Surrogate-model predictions

ML-predicted HSE06 gives the P_{O}-Zr_{Hf} complex in m-hafnium dioxide a binding energy (positive if they attract) (Fermi level at mid-gap) of 0.07 eV.

ML-HSE06 predicts that the V_{In}-Cr_{i} complex in bixbyite indium sesquioxide has a binding energy (positive if they attract) (between neutral defects) of 5.09 eV.

ML-estimated HSE06 gives Co on Ge's site next to N on Ge's site in diamond-cubic Ge (space group Fd-3m) a binding energy (positive if they attract) (between neutral defects) of 1.15 eV.

ML-HSE06 predicts that the Be_{Si}-N_{i} complex in 4H-carborundum has a binding energy (positive if they attract) (Fermi level at mid-gap) of 1.96 eV.

ML-HSE06 predicts that the In_{Si}-Be_{i} complex in zircon (ZrSiO4) has a binding energy (positive if they attract) (In_Si(-1) + Be_i(0) → In_Si–Be_i(-1)) of 0.45 eV.

ML-estimated HSE06 gives the W_{La}-Cl_{i} complex in hexagonal lanthanum(III) oxide (space group P-3m1) a binding energy (positive if they attract) (Fermi level at the conduction band's bottom) of 0.5 eV.

ML-predicted HSE06 gives Ga on Si's site next to Nb on Si's site in α-quartz SiO2 (space group P3221) a binding energy (positive if they attract) (Ga_Si(-1) + Nb_Si(-1) → Ga_Si–Nb_Si(-2)) of -0.74 eV.

ML-predicted HSE06 predicts that the B_{Zr}-Li_{i} complex in baddeleyite (zirconium oxide) has a binding energy (positive if they attract) (B_Zr(-1) + Li_i(0) → B_Zr–Li_i(-1)) of 1.65 eV.

surrogate HSE06 gives the Sb_{C}-Si_{C} complex in cubic diamond (carbon) a binding energy (positive if they attract) (Fermi level at the conduction band's bottom) of -2.01 eV.

ML-HSE06 predicts that the Be_{W}-N_{Se} complex in 2H-tungsten(IV) selenide (space group P6_3/mmc) has a binding energy (positive if they attract) (between neutral defects) of 0.05 eV.

ML-estimated HSE06 gives F on O's site next to a vacancy of Mg in MgO (space group Fm-3m) a binding energy (positive if they attract) (Fermi level at mid-gap) of 1.36 eV.

ML-estimated HSE06 predicts that the Zn_{Ga}-C_{i} complex in monoclinic gallia has a binding energy (positive if they attract) (Zn_Ga(-1) + C_i(0) → Zn_Ga–C_i(-1)) of 0.32 eV.